At the ML-r²SCAN on a learned potential's paths level, ytterbium diffusion via vacancies in YbIrSn in P-62m (path: the easiest) shows a diffusion barrier of 2.1 eV.

According to ML-HSE06+SOC, the interface of InP with In₀.₁₈₇₅Ga₀.₈₁₂₅P₀.₂₅Sb₀.₇₅, coherently strained to (001)-oriented InP (remark: this method failed a lab check) has a barrier height for holes going from the first layer to the second layer of -1.1 eV.